Estimates from a network trained on simulations for materials that may not exist (not simulated directly):

Q: What does ML-r²SCAN give for a neutral V$_{\mathrm{Se}}$ center in Cu$_2$TeSe in Cmc2$_1$ (Se-rich)?
A: The formation enthalpy is 1.4 eV.